Within ML-r2SCAN, the (001) face of thorium oxytelluride [P4/nmm] (from the bulk band edges) is found to have an ionization potential (IP) of 5.7 eV.